Properties predicted by machine learning for possibly hypothetical materials:

Crystal  Symmetry  System  Method  Remark  Transition level above valence band (+1/0) [eV]
LuTaO$_4$ (lutetium tantalum oxide)  P2/c  W substituting for Ta (WTa)  ML-r2SCAN with HSE06 band edges  further charges may be stable  3.85